Predictions of a model fitted to DFT:

[ML-hybrid DFT (HSE06)] (121̄) triclinic Pb₃V₄Tl₆Y₂O₂₄ surface [P1̄], from the bulk band edges: valence band maximum below the vacuum level = 6.66 eV
[ML-r2SCAN+rVV10] (001) monoclinic C₄H₃KN₂O₄ surface [C2/c], from the bulk band edges: valence band maximum below the vacuum level = 6.03 eV